Rough figures, taken from calculations and perturbed at random

{"compound": "polar orthorhombic HfO2", "system": "Ti on Hf's site next to interstitial H", "method": "approximate HSE06", "depth of the 0/-2 level below the CBM [eV]": 1.56}